Machine-learning estimates for real and hypothetical materials

amorphous Mg91B9 oxynitride with 92% N; ML-r²SCAN with HSE06's shift (remark: a learned potential made the glass; this method failed a lab check); predicted Tauc gap: 2.59 eV
Ti9SiBiC6 (space group Pm); ML-r²SCAN; formation energy: -0.83 eV/atom
BaP8 (space group P-1), Si on P's site; ML-r²SCAN with HSE06 band edges (remark: further charges may be stable); transition level above valence band (0/-1): 0.43 eV
NiSn(BO3)2 (space group R-3), O(i) center, optimal growth conditions for forming the defect; ML-r²SCAN with HSE06 band edges (remark: further charges may be stable); formation energy with Fermi level in mid gap: 3.97 eV
BaSn(PO4)2 (space group C2/m), Na(Ba) center; ML-HSE06 (remark: further charges may be stable); transition level above valence band (0/-1): 0.65 eV
BaCa2Se3 (space group P-3m1), calculated at 300 K; ML-r²SCAN+rVV10; isotopically pure lattice thermal conductivity: 5.3 W/(m K)
Sn (100)/ZrSiO4 (100) (zircon type) interface; ML-r²SCAN+rVV10 with HSE06 band edges; electron barrier: 1.87 eV
HfRuIr6 (space group P4/mmm); ML-r²SCAN; plasma frequency: 5.68 eV
glassy (SiO2)0.758(Al2O3)0.199(Lu2O3)0.043; ML-r²SCAN+rVV10 (remark: a learned potential made the glass); formation energy: -3.07 eV/atom
Sr3(BO3)P (space group P63/mmc); ML-r²SCAN; hole mass: 1.84 m_e
F-43m BP(111)A on P42/mnm GeO2(110), fit 2; ML-r²SCAN+rVV10 with HSE06 band edges; valence offset (film less substrate): 2.60 eV
PrPt2Si (space group Pnma); ML-r²SCAN; phonon-limited resistivity at 300 K: 89 μΩ cm
CsCdBr3 (space group Pnma), (110) face; ML-r²SCAN+rVV10; surface energy: 0.29 J/m2
Fm-3m SrS(100) on Aea2 Si2CN4(100), fit 2; ML-r²SCAN+rVV10 (remark: this method failed a lab check); work of separation: 0.82 J/m²
MgCdZnO3 (space group Pm); ML-r²SCAN; bulk modulus: 125 GPa
monolayer BiOCl on NbN(100); ML-r²SCAN+rVV10; unrelaxed work of separation: 0.79 J/m²
tetragonal BaZrN2 (001) covered by hexagonal C (0001); ML-r²SCAN+rVV10 with HSE06 band edges (remark: this method failed a lab check); electron barrier: 1.67 eV
Nb2NiSe5 (space group Cmmm); ML-r²SCAN+rVV10; shear modulus: 24.7 GPa
Ta2NbCo2Ge19 (space group Amm2); ML-r²SCAN; shear modulus: 68 GPa
CeRuGe3 (space group Pm-3n), (210) face; ML-r²SCAN; surface energy: 1.22 J/m2
Au, dilute solid solution of silver; ML-r²SCAN; heat of solution from its element: -0.20 eV
ruthenium containing dissolved technetium at 800 kelvin; ML-r²SCAN; free energy of segregation to grain boundaries: -0.10 eV
ScMgAs (space group P4/nmm); ML-r²SCAN+rVV10; shear modulus: 47.8 GPa
amorphous Si48Ta47Al5 oxynitride with 37% N; ML-r²SCAN (remark: a learned potential made the glass); formation energy: -2.14 eV/atom